Crystal; Space group; Method; Debye temperature [K]
Ti8PdSn2; C2/m; ML-r2SCAN meta-GGA; 360
Ca2Cu4ZnGa3; P-4m2; ML-r2SCAN meta-GGA; 252
Mn2Fe2Ni18SnBi; Cmm2; ML-r2SCAN meta-GGA; 432
SrGa2As2; I4/mmm; ML-r2SCAN meta-GGA; 264
AgSbTe; C2/m; ML-r2SCAN+rVV10; 155
YTcSb2IrPt; P321; ML-r2SCAN meta-GGA; 255
ordered Sn0.5Ge0.25Si0.25; P-1; ML-r2SCAN meta-GGA; 299
Rh2GeBi; Pmc21; ML-r2SCAN meta-GGA; 296